Output of a DFT surrogate (not simulated directly).

[ML-HSE] Ba1 F11 Na1 Zr2 (I41/a): estimated E_gap = 8.53 eV
[ML-HSE] Cl6 Cu1 Na2 Ni1 (Fm-3m): estimated E_gap = 1.52 eV